Output of a DFT surrogate (not calculations):

When body-centered cubic W(110) covered by cubic NaF(100) is calculated with ML-r2SCAN+rVV10 (remark: this method failed a lab check), the work of separation is 0.6 J m⁻².